Predictions of a model fitted to DFT for known or invented materials (not simulated directly)

Q: What does ML-DFT-r2SCAN give for orthorhombic GeMoPt6 (No. 25)?
A: The predicted band gap is 0.00 eV.

Task: estimate the ML-r2SCAN+rVV10 result for monoclinic Cs2LiHoGaPbBr11 (No. 4) (remark: 4f levels left out).
Answer: predicted band gap 3.59 eV

Task: estimate the ML-DFT-r2SCAN result for monoclinic Nd4Y4TeSeS3N3 (No. 5) (remark: 4f levels left out).
Answer: predicted band gap 0.00 eV

Task: estimate the ML-DFT-r2SCAN result for tetragonal Sc2PtIn intermetallic (No. 123).
Answer: predicted band gap 0.00 eV